a stack with a mixed oxide of bismuth (75%) and tin (25%) between amorphous SiO2 and amorphous HfO2 was studied in ML-r2SCAN meta-GGA (remark: a learned potential made the glass; this method failed a lab check; the HfO2 is largely crystalline), where its ΔVT equals -0.538 V.

Within ML-r2SCAN meta-GGA, the (001) surface of Ba4Sr6Ta2Ga5Sb3O30 (space group P21/c) is found to have an E_surf of 1.19 J/m².

Within ML-r2SCAN meta-GGA, a MoP/In2AsP(001) Schottky contact is found to have a specific interfacial energy of 1.28 J/m².

Within ML-r2SCAN+rVV10, amorphous Zr62Ba29Fe5H4 at 2.353 g/cm³ (remark: a learned potential made the glass) is found to have an elastic modulus of 38.3 GPa.